# Learned estimates of DFT results for real and hypothetical materials

[an ML model of a dielectric-dependent hybrid + SOC] KTaO3/SrHf0.75Sn0.25O3 on K0.5Ag0.5NbO3(001) (remark: this method failed a lab check): hole barrier from KTaO3 into SrHf0.75Sn0.25O3 = 0.30 eV
[ML-r²SCAN] LiBePSe4 (space group Pna21): low-frequency dielectric constant = 7.7
[ML-DD-RSH-CAM] NaBaAlWO6 (space group #186), point defect O_i (remark: further charges may be stable): (+1/0) donor level above the valence band = 2.17 eV
[ML-r2SCAN with HSE06's shift] amorphous As41W59 (remark: a learned potential made the glass; this method failed a lab check): predicted Tauc-plot optical bandgap = 2.38 eV